These calculated values have been blurred a little, so none is exact

[approximate r2SCAN] HfSiO4 in I41/amd, H(i) [-1], zircon-type: energy barrier for diffusion (excluding formation) (in all three dimensions) = 1.16 eV
[approximate HSE06] monoclinic HfO2, first-neighbour pair formed by Lu on the Hf sublattice and one Ba atom in place of a host Hf atom (remark: the host may rearrange around Ba_Hf–Lu_Hf(-1)): transition level above valence band (-1/-3) = 2.09 eV
[approximate HSE06] MgO in Fm-3m, V_O-V_O pair: charge-conserving binding energy for v_O(+1) + v_O(+2) → v_O–v_O(+3) = -0.47 eV
[approximate HSE06] diamond cubic Si, Sn on Si's site next to interstitial O: binding energy evaluated at mid-gap = -0.41 eV